An oxygen self-interstitial in BaMgP2O7 (barium magnesium diphosphate) (space group P-1) was studied in ML-HSE06 (remark: further charges may be stable), where its transition level above valence band (+1/0) equals 1.1 eV.
Within ML-r2SCAN, Bi1 Cl1 O3(11-1) surface (space group Cc) is found to have a surface energy of 0.3 J/m2.
amorphous Ta55Ga45 oxynitride with 39% N was studied in ML-r2SCAN (remark: a learned potential made the glass), where its formation energy equals -1.9 eV/atom.
monolayer ZrSe3 on an Ag(111) electrode was studied in ML-r²SCAN+rVV10, where its unrelaxed work of separation equals 1.2 J/m².
B6 Li1 Nb2(30-31) surface (space group P6/mmm) was studied in ML-RPBE, where its adsorption energy of H by RPBE equals -0.8 eV.
Within ML-r2SCAN, the (110) surface of La2CuSbS5 (space group Cmc21) is found to have a surface energy of 0.5 J/m2.
the PbTiO3/K0.5Ag0.5Ta0.25Nb0.75O3 heterojunction on a (001) K0.5Ag0.5NbO3 substrate was studied in an ML model of a dielectric-dependent hybrid + spin-orbit coupling (remark: this method failed a lab check), where its electron barrier from the first layer into the second equals -0.4 eV.
A neutral Sc vacancy in Sc3SnS6 (space group R-3) (Sc-rich) was studied in ML-r²SCAN+rVV10, where its defect formation energy equals 6.1 eV.
Within ML-r²SCAN+rVV10, a neutral sulfur-site vacancy in S8 Sc4 Sr1 (space group R-3m) (S-rich regime) is found to have a defect formation energy of 0.6 eV.
Within ML-r²SCAN with HSE06 band edges, a substitutional antimony impurity at the selenium site in Ag2 Se4 Si1 Zn1 (space group I-4) (at the chemical potential limit most favorable to the defect) (remark: further charges may be stable) is found to have a formation energy with Fermi level in mid gap of 1.4 eV.
Within ML-r²SCAN with HSE06 band edges, Nb6C5 on Ge(110) (remark: this method failed a lab check) is found to have an electron barrier of 0.5 eV.
Within ML-r2SCAN, Mg3Rh3Si8 (space group F-43m) is found to have an energy of formation of -0.4 eV/atom.